Rough figures, taken from calculations and perturbed at random

Within approximate HSE, the O interstitial complexed with a Ge dopant on a Si site (O_i–Ge_Si) in 4H-silicon carbide is found to have an E(0/2−) - E_VBM of 2.79 eV. A Ga dopant on an Al site complexed with a C dopant on a N site (Ga_Al–C_N) in aluminum nitride was studied in approximate HSE, where its E(+/0) - E_VBM equals 0.53 eV. Within approximate HSE, the Cu interstitial complexed with a C dopant on an O site (Cu_i–C_O) in α-quartz silicon dioxide is found to have an E(+/0) - E_VBM of 3.76 eV. Within approximate HSE, a Zr dopant on a Hf site complexed with an Al dopant on a Hf site (Zr_Hf–Al_Hf) in monoclinic hafnia (remark: the host may rearrange around Al_Hf–Zr_Hf(+1)) is found to have an E(+/0) - E_VBM of 0.33 eV. Within approximate HSE, the O interstitial complexed with the vacancy (O_i–Va_Si) in silicon is found to have an E(0/−) - E_VBM of 1.51 eV. A vacant Zr site complexed with a Si dopant on a Hf site (Va_Zr–Si_Hf) in ordered Hf0.5Zr0.5O2 [Pc] (atomically ordered alloy) was studied in approximate HSE (remark: the host may rearrange around Si_Hf–v_Zr(-1); Si_Hf–v_Zr(-4) may not be converged; Si_Hf–v_Zr can rearrange into a lower defect), where its E(−/4−) - E_VBM equals 1.16 eV. Within approximate HSE, a vacant Si site complexed with a B dopant on a Ge site (Va_Si–B_Ge) in zinc blende Si0.5Ge0.5 [F-43m] (atomically ordered alloy) is found to have an E(0/−) - E_VBM of 0.06 eV. Within approximate HSE, a calcium divacancy (Va_Ca–Va_Ca) in calcium fluoride [Fm-3m] (remark: the host may rearrange around v_Ca–v_Ca(0); the host may rearrange around v_Ca–v_Ca(-1)) is found to have an E(0/−) - E_VBM of 1.38 eV. A P dopant on a N site complexed with a Li dopant on a Ga site (P_N–Li_Ga) in gallium(III) nitride was studied in approximate HSE (remark: Li_Ga–P_N(+2) can rearrange into a lower defect; Li_Ga–P_N can rearrange into a lower defect), where its E(2+/−) - E_VBM equals 1.32 eV. Within approximate HSE, Mo on In's site next to Sn on In's site in bixbyite In2O3 [Ia-3] (remark: at or just beyond a band edge in HSE06) is found to have an E(2+/+) - E_VBM of 2.45 eV. Within approximate HSE, a Li dopant on a Zn site complexed with an Ag dopant on a Zn site (Li_Zn–Ag_Zn) in zinc(II) oxide is found to have an E(0/−) - E_VBM of 1.12 eV. Within approximate HSE, Ga on Sn's site next to Ga on Sn's site in rutile SnO2 [P42/mnm] is found to have an E(−/2−) - E_VBM of 2.18 eV. Within approximate HSE, a Sn dopant on a Ga site complexed with a Ga antisite on the As site (Sn_Ga–Ga_As) in gallium(III) arsenide (remark: Ga_As–Sn_Ga(+1) can rearrange into a lower defect; Ga_As–Sn_Ga(0) can rearrange into a lower defect) is found to have an E(+/0) - E_VBM of 0.08 eV. Within approximate HSE, a Mg-vacancy complex (Va_C–Mg_C) in diamond (carbon) (remark: Mg_C–v_C(-3) may not be converged) is found to have an E(2−/3−) - E_VBM of 4.95 eV. Within approximate HSE, a Zn dopant on an Al site complexed with a C dopant on an O site (Zn_Al–C_O) in alpha-aluminum oxide [R-3c] (remark: C_O–Zn_Al(+5) may not be converged; C_O–Zn_Al(+3) has rearranged away from the named sites; the host may rearrange around C_O–Zn_Al(+5)) is found to have an E(5+/3+) - E_VBM of 1.12 eV. Within approximate HSE, a Ga dopant on a Mg site complexed with a Ga dopant on a Mg site (Ga_Mg–Ga_Mg) in magnesia is found to have an E(2+/0) - E_VBM of 5.07 eV. The H interstitial complexed with a N dopant on an O site (H_i–N_O) in m-zirconium dioxide was studied in approximate HSE (remark: N_O–H_i(+6) may not be converged; N_O–H_i(+5) may not be converged), where its E(6+/5+) - E_VBM equals 0.49 eV. Within approximate HSE, a Ti dopant on a Si site complexed with a C dopant on a Si site (Ti_Si–C_Si) in β-silicon nitride [P63/m] is found to have an E(2−/3−) - E_VBM of 4.66 eV. Within approximate HSE, a Zn dopant on a Cu site complexed with a Mg dopant on a Cu site (Zn_Cu–Mg_Cu) in copper(I) oxide [Pn-3m] (remark: the host may rearrange around Mg_Cu–Zn_Cu(+1)) is found to have an E(2+/+) - E_VBM of 0.23 eV.